Estimates for ideal, clean interfaces

Sn(100) [I41/amd] on a ZrRh3(111) [Pm-3m] substrate was studied in ML-estimated r²SCAN+rVV10, where its interfacial work of separation equals 2.99 J m⁻².

Within ML-estimated r²SCAN+rVV10, P4/mbm YB4(100) on Im-3m Nb(111) is found to have an interfacial work of separation of 3.1 J m⁻².

Within ML-estimated r²SCAN+rVV10, LaCu2(10-11) [P6/mmm] on a ZrAl3(001) [I4/mmm] substrate is found to have an interfacial work of separation of 2.62 J m⁻².

VP(10-10) [P63/mmc] on a Hf2N2S(01-11) [P-3m1] substrate was studied in ML-estimated r²SCAN+rVV10 (remark: this method failed a lab check: work of separation), where its interfacial work of separation equals 0.86 J m⁻².

Within ML-estimated r²SCAN+rVV10, R-3m KNdS2(0001) on Fm-3m RbI(110) is found to have an interfacial work of separation of 0.29 J m⁻².

Within ML-estimated r²SCAN+rVV10, Nb2GaC(0001) [P63/mmc] on a SrWO4(101) [I41/a] substrate (remark: this method failed a lab check: work of separation) is found to have an interfacial work of separation of 1.11 J m⁻².

TaN(10-10) [P-62m] on an InGaO3(0001) [P63/mmc] substrate was studied in ML-estimated r²SCAN+rVV10 (remark: this method failed a lab check: work of separation), where its interfacial work of separation equals 2.67 J m⁻².

Within ML-estimated r²SCAN+rVV10, Ti3AlN(111) [Pm-3m] on a ThP(100) [Fm-3m] substrate is found to have an interfacial work of separation of 2.45 J m⁻².

HoRh(111) [Pm-3m] on a SiO2(01-11) [P3221] substrate was studied in ML-estimated r²SCAN+rVV10 (remark: this method failed a lab check: work of separation), where its interfacial work of separation equals 2.55 J m⁻².

Within ML-estimated r²SCAN+rVV10, ScSb(100) [Fm-3m] on a MnIr(110) [P4/mmm] substrate is found to have an interfacial work of separation of 2.75 J m⁻².

Within ML-estimated r²SCAN+rVV10, P-6m2 MoP(10-11) on P63/mmc Ru(10-10) is found to have an interfacial work of separation of 5.3 J m⁻².

LaSb(100) [Fm-3m] on a CdCl2(0001) [R-3m] substrate was studied in ML-estimated r²SCAN+rVV10 (remark: this method failed a lab check: work of separation), where its interfacial work of separation equals 0.24 J m⁻².